A fitted model's guesses for possibly hypothetical materials (not first-principles results):

We ran ML-r2SCAN+rVV10 with HSE06 band edges on Pd(001) on HfO2(100) (polar orthorhombic hafnia structure) and found that its electron barrier is 2.47 eV.
When a BiLuO$_{3}$/CaZrO$_{3}$ heterostructure grown on SrTiO$_{3}$(001) is calculated with an ML model of a dielectric-dependent hybrid + SOC (remark: this method failed a lab check), the hole barrier from the first layer into the second is 1.49 eV.
When SbP$_{3}$Au$_{4}$O$_{12}$ (Pc, #7) is calculated with ML-r2SCAN meta-GGA, the mean lattice thermal conductivity with one isotope of each element at 300 K by the Boltzmann equation in r2SCAN is 1.42 W/(m K).
When C$_{4}$H$_{8}$CoN$_{2}$O$_{6}$ (C2/c, #15) is calculated with ML-r2SCAN+U+rVV10 and HSE06, the static permittivity is 4.35.
We ran ML-r2SCAN meta-GGA on Pb$_{2}$SbAt (R$\bar{3}$m, #166) (remark: without LO-TO splitting) and found that its top optical phonon is 121 cm-1.
When amorphous As24Si17Te59 is calculated with ML-r2SCAN with HSE06's shift (remark: a learned potential made the glass; this method failed a lab check), the predicted Tauc gap is 0.89 eV.
We ran ML-r2SCAN meta-GGA on NpZr$_{2}$Ge$_{2}$ (I4/mmm, #139) and found that its plasma frequency is 2.76 eV.
When orthorhombic Sr$_{2}$Ta$_{2}$O$_{7}$ (010) with a cubic SiGe (110) overlayer is calculated with ML-r2SCAN+rVV10 with HSE06 band edges, the valence offset (film less substrate) is 3.97 eV.
We ran ML-r2SCAN meta-GGA on a (1 0 1) slab of K$_{2}$BaNb$_{4}$GeO$_{14}$ (P$\bar{1}$, #2) and found that its ionization energy is 6.00 eV.
We ran ML-HSE06 hybrid DFT on $\mathrm{Se_{P}}$ in Rb$_{2}$AuPO$_{4}$ (P3, #143) (remark: further charges may be stable) and found that its transition level above valence band (+1/0) is 1.79 eV.
We ran ML-r2SCAN+U on SrMgCoF6 (P-31c) (at 300 K) and found that its isotopically pure lattice thermal conductivity is 3.8 W/(m K).
When a (0 1 0) slab of HgGa$_{2}$GeP$_{4}$ (Pmn2$_{1}$, #31) is calculated with ML-r2SCAN meta-GGA, the ionization energy is 5.39 eV.